ML estimates for known or invented materials (not calculations).

Task: estimate the ML-G0W0 from HSE06 with spin-orbit coupling result for orthorhombic O7Sr2V2 (space group Imma).
Answer: estimated band gap 3.40 eV

Q: What does ML-HSE06 give for triclinic AcGeTe4 (space group P-1)?
A: The estimated band gap is 0.77 eV.

Task: estimate the ML-HSE06 result for cubic GeHo4Li4Na12Te12 (space group I23) (remark: 4f levels left out).
Answer: estimated band gap 1.75 eV

Q: What does ML-HSE06 give for monoclinic In2MgS4 (space group P2/m)?
A: The estimated band gap is 2.36 eV.